LiYO2 [P21/c], at 300 K by ML-DFT-r2SCAN → median vg (heat carriers) 3.54 km s⁻¹
MgTiNiCu [#8] by ML-DFT-r2SCAN → interband ε2 averaged over 800–2500 nm 35.2
Nd3MnAlSe7 [P63], (11-20) surface by ML-DFT-r2SCAN → filled surface-state level above Ev 0.186 eV
ScRh4Au3 [#139] by ML-DFT-r2SCAN → single-crystal elastic constant C13 167 GPa
Rb2PoF6 [P-3m1] by ML-DFT-r2SCAN → electron effective mass me* along the c direction 1.91 m_0
HfIrSi [Pnma] by ML-DFT-r2SCAN → ħω_p (intraband, unscreened) 3.04 eV
La4CuSbS2 [P-6m2] by ML-r2SCAN+rVV10 → Im ε_inter at ħω = 5 eV 6.75
Na2PuSnTe4 [#10] by ML-r2SCAN+rVV10 → DOS at EF with SOC 0.462 per eV per atom